# Predictions of a model fitted to DFT

With ML-r2SCAN+U, we obtain for NaMn₆O₈(PO₄) in #164 a predicted band gap of 0.77 eV.
Calculations on PdAl₃₁Zn₁₆P₁₆ in #8 with ML-r2SCAN+rVV10 yield a predicted band gap of 0.00 eV.